# Values estimated by a neural network for known or invented materials (not simulated directly)

When Br_Se in Sc2TeSe2 (space group Immm) (defect formation energy minimized over growth conditions) is calculated with ML-r2SCAN+rVV10 with HSE06 band edges (remark: further charges may be stable), the defect formation enthalpy with the Fermi energy at midgap is -0.04 eV.
We ran ML-r2SCAN+rVV10 with HSE06 band edges on S vacancy in Ca4MgS5 (space group Immm) (in the growth that favours it most) (remark: further charges may be stable) and found that its defect formation enthalpy with the Fermi energy at midgap is -0.08 eV.
We ran an ML model of the study of a defect (r2SCAN+rVV10, against HSE06's band edges) on H_i in CaBeTeS (space group R3m) (remark: further charges may be stable) and found that its ΔEf of the defect at midgap under optimal growth conditions for its formation is 1.07 eV.
We ran ML-r2SCAN with HSE06 band edges on Al on Ge's site in CaGe2O5 (space group P-1) (in the growth that favours it most) (remark: further charges may be stable) and found that its defect formation enthalpy with the Fermi energy at midgap is 0.61 eV.